Rough figures, taken from calculations and perturbed at random.

The value we adopt for the approximate r2SCAN meta-GGA (4+/3+) level relative to the valence band maximum of N_O–Lu_Hf in monoclinic HfO2 (P21/c, #14) (remark: the host may rearrange around Lu_Hf–N_O(+4); the host may rearrange around Lu_Hf–N_O(+3)) is about -0.16 eV.
With exchange and correlation described by approximate PBE0, the (+/2-) level relative to the valence band maximum for N_O–Lu_Hf in m-HfO2 (remark: the host may rearrange around Lu_Hf–N_O(+1)) is 2.67 eV.
For Si_N–C_N in β-Si3N4 (remark: the host may rearrange around C_N–Si_N(+2)), the (2+/0) level relative to the valence band maximum expected from approximate HSE06 hybrid DFT is 0.37 eV.
Approximate PBE0 (2+/0) level relative to the valence band maximum for P_Si–As_Si in low quartz (SiO2) (remark: the host may rearrange around As_Si–P_Si(0)): about 2.7 eV.
If approximate r2SCAN meta-GGA is used for a vacancy of Hf next to a vacancy of O in HfSiO4 (I41/amd) (remark: the host may rearrange around v_Hf–v_O(+3); v_Hf–v_O(+3) may not be converged; the host may rearrange around v_Hf–v_O(+2)), the resulting (3+/2+) level relative to the valence band maximum is 0.32 eV.
